Estimated by a model fitted to DFT

{"compound": "Fd-3m MgIn2S4(100) on Fdd2 Ag2O3(010)", "method": "ML-estimated r2SCAN+rVV10", "ideal work of separation [J m-2]": 2.15}
{"compound": "film of KErTe2 (10-11) [R-3m] on AlO2H (100) [Pnma]", "method": "ML-estimated r2SCAN+rVV10", "ideal work of separation [J m-2]": 0.35}